{"compound": "La2IrGa3", "space_group": "P63/mmc", "method": "ML-DFT-r2SCAN", "interband part of Im ε(ω) at a photon energy of 1.5 eV": 26.8}
{"compound": "Zr2Zn2AuMg", "space_group": "P-6m2", "method": "ML-DFT-r2SCAN", "interband part of Im ε(ω) at a photon energy of 1.5 eV": 24.8}
{"compound": "Nb6Ga2Pt", "space_group": "P-1", "method": "ML-DFT-r2SCAN", "interband part of Im ε(ω) at a photon energy of 1.5 eV": 36.2}
{"compound": "Hf3TaSi3SbRu7", "space_group": "P1", "method": "ML-DFT-r2SCAN", "interband part of Im ε(ω) at a photon energy of 1.5 eV": 18.6}
{"compound": "Ca2PtP", "space_group": "R3m", "method": "ML-r2SCAN+rVV10", "interband part of Im ε(ω) at a photon energy of 1.5 eV": 7.5}
{"compound": "TaGa6", "space_group": "I4/mmm", "method": "ML-DFT-r2SCAN", "interband part of Im ε(ω) at a photon energy of 1.5 eV": 28.7}
{"compound": "Li4Se", "space_group": "I4/m", "method": "ML-DFT-r2SCAN", "interband part of Im ε(ω) at a photon energy of 1.5 eV": 5.73}
{"compound": "Ce2Ga5", "space_group": "C2/m", "method": "ML-DFT-r2SCAN", "interband part of Im ε(ω) at a photon energy of 1.5 eV": 27.5}